Output of a DFT surrogate (not calculations)

Calculations on the (001) surface plane of LiZn₂GaO₄ [Pmn2₁, #31] with ML-DFT-r2SCAN yield an ionization energy of 6.24 eV.

Calculations on the (001) surface plane of Rb₂BeO₂ [C2/m, #12] with ML-DFT-r2SCAN yield an ionization energy of 2.47 eV.

Calculations on the (11-20) surface of FeSc15O24 [R-3] with ML-DFT-r2SCAN yield an ionization energy of 4.96 eV.

With ML-DFT-r2SCAN, we obtain for the (310) surface of CaTaSbO6 [Pna21] an ionization energy of 6.41 eV.

Calculations on the (0001) surface plane of MgPdO₃ [R3̄, #148] with ML-DFT-r2SCAN yield an ionization energy of 7.01 eV.

With ML-DFT-r2SCAN, we obtain for the (0001) surface plane of BaMgPd₂O₆ [P3̄1m, #162] an ionization energy of 2.75 eV.

With ML-DFT-r2SCAN, we obtain for the (202̄1) surface plane of Ba₃MnNb₂O₉ (barium manganese niobate) [P3̄m1, #164] an ionization energy of 3.64 eV.

Calculations on the (111) surface of Sr3As2 [Ia-3] with ML-DFT-r2SCAN yield an ionization energy of 3.02 eV.

Calculations on the (111) surface plane of AcLaO₂Te [Cmcm, #63] with ML-r²SCAN+rVV10 yield an ionization energy of 3.86 eV.

Calculations on the (001) surface plane of Ga₅YSi₃O₁₅ [P2₁/m, #11] with ML-DFT-r2SCAN yield an ionization energy of 7.64 eV.

Calculations on the (010) surface plane of Be₂As₂O₇ [P1̄, #2] with ML-DFT-r2SCAN yield an ionization energy of 8.40 eV.

With ML-DFT-r2SCAN, we obtain for the (110) surface of Sc2CrO6 [I-42m] an ionization energy of 7.83 eV.